Exercise 4. Use the fact that the ML-estimated volume per atom of Nd<sub>4</sub>O<sub>7</sub>S<sub>3</sub>Si<sub>2</sub> is 15.13 Å³.

Exercise 4. Use the fact that the ML-estimated volume per atom of Tb2FeGa4Si2 is 18.33 Å³.

Exercise 4. Use the fact that the ML-estimated volume per atom of Yb2Co12Bi7 (P-6) is 16.74 Å³.

Exercise 4. Use the fact that the ML-estimated volume per atom of KYP<sub>2</sub>Tl<sub>2</sub>CO<sub>7</sub> is 16.67 Å³.